README: all listed values are machine-learned estimates of what the stated method would give and should not be cited as calculations or measurements. Some random noise has been added.

Based on ML-predicted r2SCAN+rVV10, the interfacial work of separation (both surfaces relaxed, impurity retained by the one that binds it more strongly) for the Cr(110)/rock salt-type MgO(001) interface after the addition of O impurities at 8.8e14 cm⁻² (remark: this method failed a lab check: a work of adhesion's change between two substrates) is estimated at 0.7 J/m².
If you need the impurity-modified work of separation for Ag(001) in contact with TiN(110) (rock salt structure) across an interface containing H at an areal density of 10.6 nm^-2 (remark: not checked against measurements), ML-predicted r2SCAN gives 0.9 J/m2.
Our ML-predicted r2SCAN estimate of the relaxed work of separation for Au(111) on Ta-ended Ta2N(0001) (ε-Fe2N structure) with Mg at 0.15 monolayer coverage between them (remark: not checked against measurements) is 3.5 J/m².
In the ML-predicted r2SCAN+rVV10 description of Au(111) in contact with Mo-ended rhombohedral MoB2-type MoB2(0001) across an interface containing 9.1 atoms/nm² of Al (remark: this method has passed no lab check, and failed one on pairs that react), the interfacial work of separation is about 3.9 J/m2.
The ML-predicted r2SCAN+rVV10 functional places the film-substrate work of separation (including relaxation, with the impurity remaining on the surface where it is more stable) for Ni(001) deposited over 8.9e14 F atoms per square centimetre on Mg-ended KMgF3(001) (cubic perovskite structure) (remark: this method failed a lab check: a work of adhesion's change between two substrates) at 0.68 J/m2.
Applied to the Cu(111)/Ru-ended caesium chloride-type RuSi(111) interface with O at a dose of 8.8e14 cm^-2 (remark: this method has passed no lab check, and failed one on pairs that react), ML-predicted r2SCAN+rVV10 gives the relaxed work of separation (impurity left on the energetically preferred surface) as about 1.77 J/m2.
This section concerns the Au(111)-on-scheelite-type SrMoO4(001) interface carrying 13.8 Ti atoms per square nanometre (remark: this method failed a lab check: a work of adhesion's change between two substrates), whose relaxed separation energy per unit area in ML-predicted r2SCAN+rVV10 is about 3.39 J/m².
Entry for Ag(111) on Ca-ended orthorhombic perovskite-type CaTiO3(010) with 6.9 atoms of C per square nanometre between them (remark: not checked against measurements): ML-predicted r2SCAN relaxed separation energy per unit area = 0.57 J/m2.
Estimated work of separation for an interface holding Ti at 13.1 atoms per nm² between W(110) and Si-ended CoSi(111) (FeSi structure) (remark: not checked against measurements) (ML-predicted r2SCAN): 4.34 J/m2.
The predicted relaxed work of separation (cost per unit area of detaching the film, with the impurity on the more favourable face) for an overlayer of W(110) on S-ended 211 MAX-type Ti2SC(0001) with S at a dose of 9.0e14 cm^-2 at the buried interface (remark: this method has passed no lab check, and failed one on pairs that react), using ML-predicted r2SCAN+rVV10, is about 0.50 J/m².
The ML-predicted r2SCAN data give the work of separation (relaxed, with the impurity staying on whichever surface gives the lower energy) for CuAu(101) deposited over Cl at 0.83 monolayer coverage on LiF(001) (rock salt structure) (remark: not checked against measurements) as about 0.00 J/m².
Note that the ML-predicted r2SCAN+rVV10 work of separation for ZrO2(101) (tetragonal zirconia structure) coated with Na(110), with Cl impurities at 5.3e14 cm⁻² at the boundary (remark: this method failed a lab check: a work of adhesion's change between two substrates) is about 0.4 J/m².
For an interface holding 9.0 atoms of H per square nanometre between Fe(110) and MnP-type NiGe(210) (remark: this method has passed no lab check, and failed one on pairs that react), ML-predicted r2SCAN+rVV10 gives the interfacial work of separation (both surfaces relaxed, impurity retained by the one that binds it more strongly) as 2.1 J/m².
Evaluating the impurity-modified work of separation for the interface between Mg(0001) and CaF2(111) (fluorite structure) containing 8.7 atoms of S per square nanometre (remark: not checked against measurements) with ML-predicted r2SCAN gives 0.47 J/m2.
For an overlayer of Rh(111) on WO3(010) (monoclinic tungsten trioxide structure) with B at an areal density of 8.1 nm^-2 at the buried interface (remark: this method failed a lab check: a work of adhesion's change between two substrates), the relaxed separation energy per unit area at the ML-predicted r2SCAN+rVV10 level of theory is 1.4 J/m2.
The interfacial work of separation obtained with ML-predicted r2SCAN for Sr(111)/Al-ended Ti2AlC(0001) (211 MAX structure) with a sheet density of 9.6e14 B atoms per cm² between film and substrate (remark: not checked against measurements) is about 1.88 J/m2.
As for the Au(001)/rock salt-type TaC(001) interface with Cl at 0.56 monolayer coverage (remark: not checked against measurements), the separation energy per unit area (after relaxation, impurity kept on the side that minimizes the energy) with ML-predicted r2SCAN comes out at about 0.2 J/m².
